# Output of a DFT surrogate

compound; symmetry; case; functional; remark; result
Ba2FeGaS5; Imma; F on S's site; ML-DD-RSH-CAM; further charges may be stable; (0/1−) acceptor level above the valence band 2.43 eV
GaAs0.875P0.125/In0.5Al0.4375Ga0.0625P interface (substrate: In0.0625Al0.9375As(001)); -; -; ML-HSE06 + spin-orbit coupling; this method failed a lab check; VBO (GaAs0.875P0.125 relative to In0.5Al0.4375Ga0.0625P) 0.71 eV